Rh3RuY2Si4 (space group P-4m2, No. 115), Rh_Ru–Ru_Rh double antisite, charge: 0
functional: ML-DFT-r2SCAN
formation energy of a close antisite pair: -0.1 eV

Ga4Cu3Be (space group P4/mmm, No. 123), (104) surface plane
functional: ML-DFT-r2SCAN
work function Φ: 4.6 eV

wurtz-stannite AgCd2GaS4(100) with a cubic Ar(100) overlayer
functional: ML-r2SCAN+rVV10
remark: this method failed a lab check
W_sep: 0.1 J/m²

PdIr4LaSr4 (space group P3m1, No. 156), (01-11) surface plane
functional: ML-RPBE
ΔE_OH* (RPBE): -1.6 eV

Na6Ca2Mg3Ge3O16 (space group P1)
functional: ML-DFT-r2SCAN
direction-averaged coefficient of linear thermal expansion (CLTE) at 300 K: 14 ppm/°C

Ba3CoC3N3 (space group P63/m, No. 176), migration of the Ba vacancy, ion charge: 2, path: the easiest
functional: ML-r2SCAN on a learned potential's paths
barrier height for migration: 1.2 eV

1L ZrS2 supported on Mo(111)
functional: ML-r2SCAN+rVV10 with HSE06 band edges
remark: this method failed a lab check
Ec − EF at the interface: 0.5 eV

rutile IrO2(100)/monoclinic As2Te3(100) interface
functional: ML-r2SCAN+rVV10 with HSE06 band edges
remark: this method failed a lab check
Ec − EF at the interface: 0.3 eV

InTeO4 (space group C2, No. 5), vacant In site
functional: ML-r2SCAN with HSE06 band edges
remark: further charges may be stable
(+/0) donor level above the valence band: 1.2 eV

Nb3W/ZrO2 gate stack, with 2 O/nm² at the interface
functional: ML-DFT-r2SCAN
remark: a learned potential made the glass; this method failed a lab check
effective workfunction Φ_eff: 3.9 eV

Ru2P (space group Pnnm, No. 58), (010) surface plane
functional: ML-DFT-r2SCAN
work function Φ: 4.7 eV

Ca2N on 6H-SiC(0001)
functional: ML-r2SCAN with HSE06 band edges
remark: this method failed a lab check
Ec − EF at the interface: 1.1 eV

TaIn2O5 (space group Pmm2, No. 25)
functional: ML-r2SCAN and HSE06
low-frequency dielectric constant: 31

Gd2Si3O9 (space group P63/mcm)
functional: ML-r2SCAN, with HSE06's ε∞
low-frequency dielectric constant: 8

Na2PtH6 (space group Fm-3m), interstitial Pt
functional: ML-DFT-HSE06
remark: further charges may be stable
(+/0) donor level above the valence band: 2.7 eV

ScBiBaO4 (space group P21/m, No. 11)
functional: ML-DFT-r2SCAN
remark: without LO-TO splitting
maximum zone-center phonon frequency (no LO-TO splitting): 670 cm⁻¹